Estimated by a model fitted to DFT

- diamond cubic Si [Fd-3m], interstitial Cu next to interstitial Na: ML-predicted DFT-HSE06 binding energy (energy cost of separating the pair) for (Cu_{i}-Na_{i})^+2 formed from Cu_{i}^+1 + Na_{i}^+1 -0.23 eV
- HfO2 [Pca2_1, orthorhombic], (La_{Hf}–Fe_{i}) defect complex: ML-estimated DFT-HSE06 (remark: shallow levels aren't counted) ε(-1/-3) − Ev 5.48 eV
- 4H-SiC [P63mc], P on Si's site next to Te on Si's site: ML-DFT-HSE06 binding energy (energy cost of separating the pair) for (P_{Si}-Te_{Si})^+3 formed from P_{Si}^+1 + Te_{Si}^+2 -0.91 eV
- α-Al2O3, (Cr_{i}–Cu_{i}) defect complex: surrogate DFT-HSE06 binding energy (energy cost of separating the pair) for (Cr_{i}-Cu_{i})^+1 formed from Cr_{i}^0 + Cu_{i}^+1 0.81 eV